| formula | symmetry | theory | remark | result |
|---|---|---|---|---|
| rhombohedral Nb3MgCa4N8 | R-3m | ML-DFT (r2SCAN) | - | formation energy -1.3 eV per atom |
| hafnium aluminum lanthanum yttrium oxynitride glass (Hf0.66Al0.16La0.15Y0.03O0.803N0.684) | - | ML-DFT (r2SCAN) | a learned potential made the glass | static dielectric constant 22 |
| triclinic NbSb3O7 | P-1 | ML-DFT (r2SCAN) | - | bulk modulus 38 GPa |
| Ba4Cr2NiRu2O16 | R32 | ML-r²SCAN+U | - | shear modulus 39 GPa |